Machine-learning estimates, not calculations

Task: estimate the estimated r²SCAN+rVV10 result for the R3c BiAlO3(11-20)/P63/mmc LiO(11-20) interface.
Answer: interfacial work of separation 1.58 J/m²

Q: What does estimated r²SCAN+rVV10 give for the C2/m Ni3Sn4(001)/P63/mmc Pt2Si3(0001) interface?
A: The interfacial work of separation is 2.06 J/m².

Q: What does estimated r²SCAN+rVV10 give for the I-42m Cu2HgGeS4(110)/I-42m Cu2ZnGeS4(110) interface?
A: The interfacial work of separation is 1.65 J/m².

Q: What does estimated r²SCAN+rVV10 give for CoAl(110) on a polar orthorhombic hafnia-type HfO2(100) substrate (remark: this method failed a lab check: a work of adhesion's change between two substrates)?
A: The interfacial work of separation is 1.48 J/m².

Q: What does estimated r²SCAN+rVV10 give for the Fm-3m ZrB12(111)/I4/mcm Zr2Ni(110) interface?
A: The interfacial work of separation is 6.83 J/m².

Q: What does estimated r²SCAN+rVV10 give for the Cmcm ZrSi2(001)/R-3m SnSb2Te4(0001) interface (remark: this method failed a lab check: work of separation)?
A: The interfacial work of separation is 0.7 J/m².

Task: estimate the estimated r²SCAN+rVV10 result for R-3m PdCoO2(0001) on R-3c CaCO3(10-11) (remark: this method failed a lab check: work of separation).
Answer: interfacial work of separation 1.1 J/m²

Q: What does estimated r²SCAN+rVV10 give for Co(0001) on a HfSi(111) substrate (remark: this method has passed no lab check, and failed one on pairs that react)?
A: The interfacial work of separation is 3.64 J/m².